Estimates, from a fitted model

For each compound: ML-estimated C44 [gigapascals]; ML-estimated average atomic volume [Å³ per atom]; ML-estimated total thermal conductivity [W/(m K)]
Ga6HoZr6: 61, 19.7, 12.6
Cr2LiNa3O8: 22.1, 13.4, 2.31
Ti0.94Ni1.06: 44.2, 13.6, 13.9
Br6Cs2Se: 8.7, 34, 0.498
As3F18In: 8.1, 14.3, 1.45
PTm: 49.7, 22, 9.8
Si3Ru5: 108, 13.1, 8.8
Nb5Zr3: 16.6, 19.9, 15.6